# Neural-network predictions for possibly hypothetical materials (not first-principles results)

Q: What does ML-RPBE give for Ti6C3ON2(110) surface (C2/m)?
A: The E_ads(O) from RPBE is -1.4 eV.

Q: What does an ML model of the study of adsorption in HSE06 (starting from r²SCAN+rVV10's structures) give for the (111) surface plane of chromium cobalt boride Cr3Co20B6 (Fm-3m)?
A: The E_ads(S) from HSE06 is -2.6 eV.

Task: estimate the ML model of the study of adsorption in HSE06+D4 (starting from r²SCAN's structures) result for the (211) surface plane of plutonium iron oxide Pu2FeO4 (Fd-3m).
Answer: E_ads of CO (HSE06+D4) -1.2 eV

Q: What does an ML model of the study of adsorption in HSE06+D4 (starting from r²SCAN+rVV10's structures) give for the (10-13) surface plane of tungsten dioxide (WO2) (P6_3/mmc)?
A: The E_ads of CO (HSE06+D4) is -1.7 eV.